Approximate values from a learned model (not calculations):

When Ni$_\text{i}$ in Ca$_{3}$O$_{2}$Br$_{2}$ in Pnma, #62 is calculated with an ML model of the study of a defect (r²SCAN+rVV10, against HSE06's band edges) (remark: further charges may be stable), the defect formation energy E$_{f}$ (E$_{F}$ at midgap, most favorable chemical potentials) is 2.1 eV.
We ran ML-r²SCAN with HSE06 band edges on V$_\text{O}$ in Cd$_{2}$K$_{14}$O$_{9}$ in P$\bar{3}$, #147 (in the growth that favours it most) (remark: further charges may be stable) and found that its formation energy with the Fermi level at midgap is 0.5 eV.
We ran ML-r²SCAN with HSE06 band edges on Mn$_\text{Ga}$ in Ga$_{4}$BaO$_{7}$ in Pmn2$_{1}$, #31 (in the growth that favours it most) (remark: further charges may be stable) and found that its formation energy with the Fermi level at midgap is 0.7 eV.
When Li$_\text{Ca}$ in Zn$_{2}$Cu$_{2}$Ca$_{3}$As$_{4}$ in P$\bar{3}$m1, #164 (in the growth that favours it most) is calculated with ML-r²SCAN with HSE06 band edges (remark: further charges may be stable), the formation energy with the Fermi level at midgap is -0.4 eV.